Estimated by a model fitted to DFT

{"formula": "hexagonal Ti2AlC(0001) on B2 ErMg(111)", "xc": "ML-r2SCAN+rVV10", "work of separation [J/m²]": 3.08}